Surrogate-model predictions

[ML-predicted hybrid DFT (HSE06)] gallium(III) nitride (GaN), rhenium-on-gallium substitution paired with a carbon interstitial: association energy (energy cost of separating the pair) for Re_Ga (q = +1) + C_i (q = +1) → (Re_Ga-C_i) (q = +2) = 0.85 eV
[ML-predicted hybrid DFT (HSE06)] wurtzite beryllia, fluorine-on-oxygen substitution paired with a hafnium-on-beryllium substitution: association energy (energy cost of separating the pair) for F_O (q = +1) + Hf_Be (q = 0) → (F_O-Hf_Be) (q = +1) = 1.7 eV
[ML-hybrid DFT (HSE06)] beta-trisilicon tetranitride, germanium-on-silicon substitution paired with a lithium-on-silicon substitution (remark: shallow levels aren't counted): charge-state transition level (−2/−3) referenced to the VBM = 2.55 eV
[estimated DFT (r2SCAN)] boron monoarsenide (BAs) (F-43m, no. 216), Ni_i diffusion, zinc-blende, singly positive: migration barrier = 1.23 eV
[ML-estimated hybrid DFT (HSE06)] cadmium(II) telluride (CdTe), silver-on-cadmium substitution paired with an arsenic-on-tellurium substitution: association energy (energy cost of separating the pair) for Fermi energy at the conduction band edge = -0.35 eV
[ML-predicted DFT (r2SCAN)] gallium(III) phosphide (GaP), gallium-vacancy-assisted migration of gallium-site silicon, doubly negative: migration barrier = 2.5 eV
[surrogate hybrid DFT (HSE06)] germanium (Ge), substitutional oxygen paired with substitutional antimony (remark: shallow levels aren't counted): charge-state transition level (+1/−1) under the CBM = 0.24 eV
[ML-predicted DFT (r2SCAN)] zirconium oxide (ZrO2) (P4_2/nmc, no. 137), zirconium-vacancy-assisted migration of zirconium-site antimony, tetragonal, triply negative: migration barrier = 3.06 eV
[surrogate hybrid DFT (HSE06)] indium gallium zinc oxide (InGaZnO4) (P2/m, no. 10), gallium on the zinc site paired with a germanium-on-zinc substitution, an ordered alloy: association energy (energy cost of separating the pair) for Ga_Zn (q = +1) + Ge_Zn (q = +2) → (Ga_Zn-Ge_Zn) (q = +3) = -0.71 eV
[ML-predicted hybrid DFT (HSE06)] sapphire (aluminium oxide), gallium-on-aluminum substitution paired with a molybdenum-on-aluminum substitution: association energy (energy cost of separating the pair) for Ga_Al (q = 0) + Mo_Al (q = +1) → (Ga_Al-Mo_Al) (q = +1) = 0 eV
[ML-hybrid DFT (HSE06)] ZrSiO4 (I41/amd), As on Zr's site next to W on Zr's site (remark: shallow levels aren't counted): charge-state transition level (0/−1) referenced to the VBM = 4.34 eV
[ML-hybrid DFT (HSE06)] C (Fd-3m), Be on C's site next to interstitial Be: association energy (energy cost of separating the pair) for Be_C (q = 0) + Be_i (q = +1) → (Be_C-Be_i) (q = +1) = 3.06 eV
[ML-DFT (r2SCAN)] indium(III) phosphide (InP), N_i diffusion, doubly positive: migration barrier = 1.51 eV
[ML-predicted hybrid DFT (HSE06)] rhombohedral LaAlO3 (R-3c), Ga on La's site next to Li on Al's site (remark: shallow levels aren't counted): charge-state transition level (0/−1) referenced to the VBM = 1.06 eV
[ML-estimated hybrid DFT (HSE06)] monoclinic gallia, calcium-on-gallium substitution paired with a magnesium-on-gallium substitution: association energy (energy cost of separating the pair) for Ca_Ga (q = -1) + Mg_Ga (q = -1) → (Ca_Ga-Mg_Ga) (q = -2) = -0.47 eV
[ML-estimated hybrid DFT (HSE06)] wurtzite ZnO (P63mc), Cu on Zn's site next to Nb on Zn's site: association energy (energy cost of separating the pair) for Cu_Zn (q = 0) + Nb_Zn (q = +1) → (Cu_Zn-Nb_Zn) (q = +1) = 0.52 eV